| compound | symmetry | system | functional | remark | result |
|---|---|---|---|---|---|
| PdBiP | P213 | (100) surface | ML-RPBE | - | H adsorption energy (RPBE) 0.01 eV |
| La4 P1 Zn5 | I4/mmm, #139 | - | ML-r2SCAN meta-GGA | - | ΔE_f -0.56 eV per atom |
| H3 La4 Sb3 | I-43d, #220 | - | ML-HSE06 hybrid DFT | - | ΔE_f -1.13 eV per atom |
| lithium cyanamide (101) [I4/mmm]/indium antimonide (110) [F-43m] stack | - | - | ML-r2SCAN+rVV10 | this method failed a lab check | work of interfacial separation 0.26 J/m² |
| amorphous SiO2/HfO2 interface modified by an oxide layer of 75 at.% Be and 25 at.% V on a cation basis | - | - | ML-r2SCAN meta-GGA | a learned potential made the glass; this method failed a lab check; the HfO2 is largely crystalline | shift in threshold voltage 0.089 V |
| Ge1 Li5 P3(131) surface | C2/c, #15 | - | ML-RPBE | - | N adsorption energy (RPBE) 0.68 eV |
| Ag2 Cd1 Ge1 S4 | I-4, #82 | - | ML-r2SCAN+rVV10 | without LO-TO splitting | highest-frequency Γ mode without LO–TO splitting 376 1/cm |
| Cu1 Ge1 O4 Si1 | F222, #22 | - | ML-r2SCAN+U | - | predicted VBM–CBM gap 1.87 eV |
| Zn0.0625Cd0.9375Se/MgS on AlP(001) | - | - | ML-HSE06 + spin-orbit coupling | this method failed a lab check | valence band offset of Zn0.0625Cd0.9375Se with respect to MgS 1.76 eV |
| Si3 Ti3 V2 | P63/mcm, #193 | - | ML-r2SCAN meta-GGA | - | elastic shear modulus 107 GPa |
| Fe1 I4 O10 Ru3 Sr6 | P21/c, #14 | - | ML-r2SCAN+U and HSE06 | - | ε_∞ 4.88 |
| YCu5(10-10) [P6/mmm]/potassium bromide (100) [Fm-3m] interface | - | - | ML-r2SCAN+rVV10 with HSE06 band edges | this method failed a lab check | Φ_Bn 1.25 eV |